Estimates, from a fitted model

For each compound: ML-estimated lattice thermal conductivity [W/(m K)]; ML-estimated rigidity modulus [GPa]
Ba2In2As3 (P21/c) = 0.91, 23.3
CeCo3C0.82Ge0.18 = 7.5, 62
SrH2O2 (P-3m1) = 4.30, 19.4
Ru5Ge3 (ruthenium germanide) (P6_3/mcm) = 2.51, 82
V0.87Ir0.92Pd0.08Sb (vanadium iridium palladium antimonide) = 4.13, 56
TiSO = 4.44, 46.4
Ca2Eu2As3 (calcium europium arsenide) = 1.53, 29.7
EuBe2Sb2 (europium beryllium antimonide) = 6.6, 33.9
ReTe0.7S0.3Se = 8.8, 41.0
Y0.0182Ce0.8918Fe4Sb11.97 (yttrium cerium iron antimonide) = 1.52, 59
Tb-Cu-Ga compound TbCu9.79Ga2.21 = 2.42, 51
LaCu1.25As1.8P0.2 = 2.35, 44.8
YbZn2Co6Sb2P3 = 3.44, 67
Eu-Be-Bi compound EuBe2Bi2 = 6.4, 29.8
TlBO3 = 5.3, 45.6